{"compound": "Ba2Au3Pb5", "space_group": "Ibam", "method": "ML-DFT (r2SCAN)", "volume [Å³/atom]": 29.9}
{"compound": "orthorhombic PS3Zn2", "space_group": "Cmc2_1", "method": "ML-r2SCAN+rVV10 shifted to the HSE06 gap", "onset of direct absorption at 10 per μm [eV]": 3.31}
{"compound": "orthorhombic CdN2Si", "space_group": "Pna2_1", "method": "ML-DFT (r2SCAN)", "strongest infrared line's intensity [km/mol]": 810}
{"compound": "hexagonal Ga2NSi2Sr", "space_group": "P6_3/mmc", "method": "ML-DFT (r2SCAN)", "interband ε2 (3 eV)": 14.7}